Q: What does ML-r²SCAN+rVV10 with HSE06 band edges give for a tetragonal Nb$_{3}$B$_{2}$(100)/rock-salt NiO(100) Schottky contact (remark: this method failed a lab check)?
A: The Schottky barrier Φ$_{n}$ is 2.36 eV.